glassy 83.5ZnO–13.4SiO2–3.1Ga2O3 (mol%) was studied in ML-r2SCAN (remark: a learned potential made the glass), where its static k value equals 11.0.
Within ML-r2SCAN+rVV10, the Ni11Sn3Ge4Pt2Te10(101) surface (#119) is found to have a surface energy of 0.86 J/m2.
glassy As27Si29Te22Se22 was studied in ML-r2SCAN+rVV10 (remark: a learned potential made the glass), where its E-modulus equals 21.5 GPa.
Within ML-r2SCAN+rVV10, glassy 67.5Al2O3–29.1HfO2–3.4Ta2O5 (mol%) (remark: a learned potential made the glass) is found to have an E-modulus of 158 GPa.
A copper substitutional on neodymium in Ca$_2$Ga$_4$Nd$_3$O$_{14}$Sc (R3m) was studied in an ML model of the study of a defect (r2SCAN, against HSE06's band edges, with one trapped carrier's self-interaction removed) (remark: further charges may be stable), where its mid-gap defect formation energy in the most favourable chemical-potential limit equals 1.06 eV.
Within ML-r2SCAN+rVV10, cubic Mo3Ga(100) deposited on orthorhombic SrCO3(101) (remark: this method failed a lab check) is found to have a work of separation W_sep of 0.90 J/m2.
Sb2Sn4Te7 (#12) was studied in ML-HSE06 with spin-orbit coupling, where its estimated band-gap energy equals 0.06 eV.
GaH2P3O10 (#14) was studied in ML-r2SCAN, where its valence-band hole effective mass equals 10.3 m₀.
a rhombohedral KErS2(10-14)/tetragonal CuBSe2(101) junction was studied in ML-r2SCAN+rVV10 with HSE06 band edges (remark: 4f levels left out), where its valence-band offset (KErS2 minus CuBSe2) equals -1.39 eV.
A dilute solid solution of aluminum in bcc elemental magnesium was studied in ML-r2SCAN, where its solution energy relative to the elemental solute equals 0.04 eV.
Within ML-HSE06 + spin-orbit coupling, In0.25Al0.4375Ga0.3125N/Ga0.125Al0.875N, (0001) orientation, at the in-plane lattice constant of GaN (remark: this method failed a lab check) is found to have a valence-band offset (In0.25Al0.4375Ga0.3125N minus Al0.875Ga0.125N) of 0.48 eV.
Ag5MgS4 (Immm) was studied in ML-r2SCAN, where its incompressibility equals 67 GPa.
Within ML-r2SCAN, the (100) surface of C13H12N4O4 (P21) is found to have an ionisation energy of 5.38 eV.
A neutral Ba vacancy in BaAg3Cu2 (P6/mmm) (Ba-rich) was studied in ML-PBEsol, where its formation enthalpy equals 2.29 eV.
Within ML-r2SCAN+rVV10, C9H12F9OP (#161) is found to have an incompressibility of 10.8 GPa.
LaScO3/CaTiO3, (001) orientation, at the in-plane lattice constant of LaAlO3 was studied in an ML model of a dielectric-dependent hybrid + spin-orbit coupling (remark: this method failed a lab check), where its conduction-band offset (CaTiO3 minus LaScO3) equals -2.31 eV.